Rough figures, taken from calculations and perturbed at random.

With approximate HSE06 hybrid DFT, the transition level ε(3+/2+) measured from the VBM for a silicon dopant on an yttrium site adjacent to a germanium dopant on an yttrium site (Si$_{\mathrm{Y}}$–Ge$_{\mathrm{Y}}$) in cubic yttrium sesquioxide is 0.90 eV.
Within approximate r2SCAN (VASP, unrelaxed), the electron SBH shift for Se_Ge on the film side of the a-Ti$_{0.50}$(Si,Ge)0.50/Si$_{0.5}$Ge$_{0.5}$ contact (wide sample 3, site 3, neighbors: 4 Ti + 3 Si) comes to about -0.1 eV.
Approximate r2SCAN+rVV10 | Fd-3m TiW(110) [bcc (110)] on I-42d MgGeP2(110) (remark: this method failed a lab check: work of separation) | work of separation | about 3.4 J m⁻²
Approximate HSE06 hybrid DFT | interstitial oxygen adjacent to a tin dopant on an indium site (O$_{\mathrm{i}}$–Sn$_{\mathrm{In}}$) in c-diindium trioxide | E$_{b}$ (> 0 is attractive) for neutral defects | 0.55 eV
The approximate HSE06 hybrid DFT value of the metastable transition level ε(2−/3−) measured down from the CBM for Mg on Hf's site next to Sr on Hf's site in HfO2 (Pca21) (remark: the host may rearrange around Mg_Hf–Sr_Hf(-2)) is 3.99 eV.
Within approximate HSE06+SOC (Ansatz), the electron SBH shift for the As-on-Si defect in atomic layer 3 (site 3, next to 4 Si atoms) of the Si/amorphous Y$_{0.33}$Si$_{0.67}$ junction, sample 4 comes to about -0.54 eV.
What does approximate HSE06 hybrid DFT give for the E$_{b}$ (> 0 is attractive) for E$_{F}$ at the VBM of a zinc-site vacancy adjacent to an oxygen-site vacancy (V$_{\mathrm{Zn}}$–V$_{\mathrm{O}}$) in indium gallium zinc oxide (P2/m, an ordered alloy) (remark: the host may rearrange around v_Zn(+1); a lower state of v_Zn(+1) may be missing)? about -0.50 eV.
Approximate r2SCAN meta-GGA metastable transition level ε(−/2−) measured from the VBM for a lanthanum dopant on a hafnium site adjacent to a barium dopant on a hafnium site (La$_{\mathrm{Hf}}$–Ba$_{\mathrm{Hf}}$) in m-hafnium(IV) oxide (remark: the host may rearrange around Ba_Hf–La_Hf(-1)): 0.86 eV.
The approximate HSE06 hybrid DFT value of the E$_{b}$ (> 0 is attractive) for (Mg$_{\mathrm{Hf}}$-Y$_{\mathrm{Hf}}$)$^{-}$ from Mg$_{\mathrm{Hf}}^{0}$ + Y$_{\mathrm{Hf}}^{-}$ for an yttrium dopant on a hafnium site adjacent to a magnesium dopant on a hafnium site (Y$_{\mathrm{Hf}}$–Mg$_{\mathrm{Hf}}$) in hafnium zirconate (Pc, an ordered alloy) (remark: Mg_Hf–Y_Hf can rearrange into a lower defect; the host may rearrange around Mg_Hf(0)) is about 1.01 eV.
